{"compound": "a-Ge0.36S0.34Sb0.3", "method": "ML-r2SCAN with HSE06's shift", "remark": "a learned potential made the glass; this method failed a lab check", "estimated Tauc gap [eV]": 0.46}
{"compound": "amorphous Co46Al30La19Ca5 oxide", "method": "ML-r2SCAN with HSE06's shift", "remark": "a learned potential made the glass; this method failed a lab check", "estimated Tauc gap [eV]": 4.18}